Machine-learning estimates, not calculations

{"compound": "o-HfO₂", "space_group": "#29", "system": "Fᵢ–S_O complex", "method": "ML-DFT-HSE06", "pairing energy (Fermi level at the conduction band minimum, positive = bound) [eV]": 0.52}
{"compound": "monoclinic ZrO₂", "system": "Sc_Zr–S_O complex", "method": "estimated DFT-HSE06", "pairing energy ((S_O-Sc_Zr)³⁺ from S_O⁴⁺ + Sc_Zr⁻, positive = bound) [eV]": 1.46}